Task: estimate the ML-HSE06 + spin-orbit coupling result for an In0.25Al0.4375Ga0.3125N/InxAl1−xN (x = 0.3125) heterostructure (substrate: Al0.1875Ga0.8125N(0001)) (remark: this method failed a lab check).
Answer: valence band lineup (In0.25Al0.4375Ga0.3125N measured from In0.3125Al0.6875N) 0.01 eV

Q: What does ML-r²SCAN give for a neutral O-site vacancy in rhombohedral Al4HfGe3O14 (R-3m, #166) (under oxygen-rich conditions)?
A: The formation energy is 4.84 eV.

Task: estimate the ML-r2SCAN+rVV10 result for P4/mmm TiAl(110) on P63/mmc Er(0001) (remark: this method failed a lab check).
Answer: separation work 2.72 J/m²

Task: estimate the ML-r2SCAN+rVV10 result for Sr (10-11) grown on cubic GaN (100) (remark: this method failed a lab check).
Answer: separation work 3.15 J/m²

Q: What does ML-DD-RSH-CAM give for Li at the Zn position in tetragonal zinc tin diphosphide (I-42d, #122) (remark: further charges may be stable)?
A: The trap level E_t − E_v (0/-) is 0.01 eV.

Task: estimate the ML-r²SCAN result for tetragonal Ca2BeGe2O7 (P-421m, #113).
Answer: predicted band gap E_g 4.55 eV

Task: estimate the ML-r²SCAN result for a (001)-oriented surface of orthorhombic La2Pt intermetallic (Pnma, #62).
Answer: surface energy σ 0.78 J/m²

Q: What does ML-r2SCAN+U+rVV10 give for orthorhombic praseodymium tantalum copper oxide (PrTa7Cu4O22) (Pnma, #62)?
A: The formation enthalpy is -2.75 eV per atom.

Q: What does ML-r²SCAN give for Ni2Ge on 6H-SiC(0001)?
A: The γ_int is 1.45 J/m².

Task: estimate the ML-r²SCAN result for Mn3GaNi6SnS11 (C2/m).
Answer: G-modulus 39.1 GPa

Task: estimate the ML-r2SCAN+rVV10 result for hexagonal Zn2As5P3 (P63mc, #186).
Answer: effective mass of holes 0.44 m_0

Task: estimate the ML-r²SCAN result for Ga in Ag at 700 K.
Answer: intergranular segregation free energy -0.19 eV